# Predictions of a model fitted to DFT

* Si–Y–Al–O glass (18.8 at.% Si, 8.7 at.% Y, 8.7 at.% Al and 63.8 at.% O): ML-r2SCAN (remark: a learned potential made the glass) E_form -3.2 eV/atom